Learned estimates of DFT results:

## CsHf3V8O24 (P-1, triclinic)
ML-HSE results
largest atomic moment: 0.7 μB

## OsAsO3 (Ibca)
ML-r2SCAN+U results
largest atomic moment: 0.5 μB

## RbNaGdNbO5 (P4/nmm)
ML-r²SCAN results
largest atomic moment: 7 μB

## Fe3CrS6 (R3, rhombohedral)
ML-r2SCAN+U results
largest atomic moment: 3.7 μB